Estimated by a model fitted to DFT

P4/nmm LaOF(101) on P63/mmc WS2(0001) was studied in surrogate r2SCAN+rVV10, where its work of separation equals 0.4 J/m².

Within surrogate r2SCAN+rVV10, a BN (0001) (P6₃/mmc)/MgI₂ (0001) (P3̄m1) junction is found to have a work of separation of 0.3 J/m².

Within surrogate r2SCAN+rVV10, Cd(0001) on MgF2(101) (rutile structure) (remark: this method failed a lab check: a work of adhesion's change between two substrates) is found to have a work of separation of 0.3 J/m².

a TiAlN₂ (001) (P4/mmm) [rock salt (100)]/TiPtSn (100) (F4̄3m) junction was studied in surrogate r2SCAN+rVV10 (remark: this method failed a lab check: work of separation), where its work of separation equals 1.9 J/m².

a PtCoO₂ (0001) (R3̄m)/ScAl₃ (111) (Pm3̄m) junction was studied in surrogate r2SCAN+rVV10, where its work of separation equals 6.8 J/m².

Zn (0001) on top of InTaO₄ (010) was studied in surrogate r2SCAN+rVV10 (remark: this method failed a lab check: a work of adhesion's change between two substrates), where its work of separation equals 0.9 J/m².

Within surrogate r2SCAN+rVV10, R-3m SrCN2(01-12) on Ibam Ba2ZnAs2(010) is found to have a work of separation of 0.5 J/m².

Within surrogate r2SCAN+rVV10, a Pa (101) (I4/mmm)/RhTe (101̄1) (P6₃/mmc) junction is found to have a work of separation of 4.4 J/m².

a LaRu₂ (100) (Fd3̄m)/TaN (101̄0) (P6̄m2) junction was studied in surrogate r2SCAN+rVV10, where its work of separation equals 2.6 J/m².

P-6m2 MoP(10-10) on Pnma Ni2Si(100) was studied in surrogate r2SCAN+rVV10, where its work of separation equals 3.4 J/m².

Ba(110) on Pb-ended PbTiO3(100) (tetragonal perovskite structure) was studied in surrogate r2SCAN+rVV10 (remark: this method failed a lab check: a work of adhesion's change between two substrates), where its work of separation equals 0.9 J/m².

Within surrogate r2SCAN+rVV10, K (110) on top of corundum-type In₂O₃ (011̄2) (remark: this method failed a lab check: a work of adhesion's change between two substrates) is found to have a work of separation of 1 J/m².